FeHNa5O4 in C2/m; ML-r2SCAN+U and HSE06; ε_s: 8.7
orthorhombic MgTi2O5(001)/tetragonal CdSnAs2(110) stack; ML-r2SCAN+rVV10 with HSE06 band edges; valence band offset (MgTi2O5 relative to CdSnAs2): -2.80 eV
Cd4STe3 in Pmm2, Li on the Cd site; ML-DFT-HSE06 (remark: further charges may be stable); transition level ε(0/−) measured from the VBM: 0.03 eV
(2-1-13)-oriented CaMgO6W2 surface in R3; ML-DFT-r2SCAN; specific surface energy: 1.38 J/m^2
SrTiO3/LaSc0.5Lu0.5O3 heterojunction on LaScS3(001); an ML model of a dielectric-dependent hybrid with spin–orbit coupling (remark: this method failed a lab check); conduction band offset (LaSc0.5Lu0.5O3 relative to SrTiO3): 3.00 eV
GaSb/CdTe heterojunction on InAs0.375Sb0.625(001); ML-HSE06 with spin–orbit coupling (remark: this method failed a lab check); valence band offset (GaSb relative to CdTe): 0.78 eV
In0.1875Ga0.8125As0.1875P0.8125/In0.25Al0.75As heterojunction on In0.0625Al0.9375P(001); ML-HSE06 with spin–orbit coupling (remark: this method failed a lab check); conduction band offset (In0.25Al0.75As relative to In0.1875Ga0.8125As0.1875P0.8125): -0.42 eV
VSb2/AlN(000-1) interface; ML-DFT-r2SCAN; interface energy: 2.00 J/m^2
N4Sn3 in Fd-3m, C on the N site; ML-DFT-HSE06 (remark: further charges may be stable); transition level ε(0/−) measured from the VBM: 1.12 eV
NdTi3O in P-3m1; ML-r2SCAN+rVV10; K_0: 108 GPa
(010)-oriented Mg3MoN4 surface in Pmn21, from the bulk band edges; ML-DFT-HSE06; ionization potential (IP): 5.61 eV
InAs0.3125P0.6875/InP heterojunction on GaAs(001); ML-HSE06 with spin–orbit coupling (remark: this method failed a lab check); conduction band offset (InP relative to InAs0.3125P0.6875): 0.15 eV
Bi3Ca5F in I4/mcm, La on the Ca site; ML-DFT-HSE06 (remark: further charges may be stable); transition level ε(+/0) measured from the VBM: 0.36 eV
C28H36S2 in I41/amd; ML-r2SCAN+rVV10; direction-averaged phonon thermal conductivity of the isotopically pure crystal at room temperature from the Boltzmann transport equation with r2SCAN: 1.64 W/(m·K)
Hf5N10Y4 in P2/m; ML-DFT-r2SCAN (remark: without LO-TO splitting); highest phonon wavenumber at q = 0 (without LO–TO splitting): 686 1/cm
S2SiZn2 in Cm; ML-DFT-r2SCAN; K_0: 75 GPa
monolayer ZrSe2 on AuIn2(111); ML-r2SCAN+rVV10 with HSE06 band edges (remark: this method failed a lab check); barrier height Φ_Bn: 0.24 eV
RhSn2/BAs(001) interface; ML-DFT-r2SCAN; interface energy: 0.80 J/m^2
Si0.52Bi0.48O1.258N0.334 glass; an ML model of a learned potential; ρ_mass: 4.64 g/cc
double-layer TaCoSe4; ML-r2SCAN+rVV10 (remark: this method failed a lab check); interfacial work of separation: 0.345 J/m^2
GaNi2Zr in Fm-3m; ML-DFT-r2SCAN; shear modulus: 34.8 GPa
GaO3Sb in P21/c; ML-DFT-r2SCAN; direction-averaged phonon thermal conductivity of the isotopically pure crystal at room temperature from the Boltzmann transport equation with r2SCAN: 4.1 W/(m·K)
(001)-oriented Au3Ni3Te8 surface in Cm; ML-DFT-PBEsol; workfunction: 4.82 eV
Cs3GePSe7 in Cm; ML-r2SCAN+rVV10; CBM effective mass: 1.25 m_0
Zr in P6/mmm, dilute Ir solute; ML-DFT-r2SCAN; E_sol relative to the pure solute element: -0.76 eV
TiGeSi in Fdd2, (100) surface; ML-DFT-r2SCAN; workfunction: 4.05 eV
(110)-oriented B4CeCr surface in I-43d; ML-DFT-r2SCAN; specific surface energy: 2.46 J/m^2
Si0.77Sc0.23O1.022N0.575 glass; an ML model of a learned potential; ρ_mass: 2.85 g/cc
GdAl2Si2 in I4/mmm; ML-DFT-r2SCAN; K_0: 88 GPa
Ni4PbSi in I-4m2; ML-DFT-r2SCAN; K_0: 140 GPa
CrFO3Ra2 in P4/nmm; ML-r2SCAN+U and HSE06; ε_∞: 3.83
Zn0.375Mg0.625S0.5625Te0.4375/In0.875Al0.125As on InP(001); ML-HSE06 with spin–orbit coupling (remark: this method failed a lab check); conduction band offset (In0.875Al0.125As relative to Zn0.375Mg0.625S0.5625Te0.4375): -1.09 eV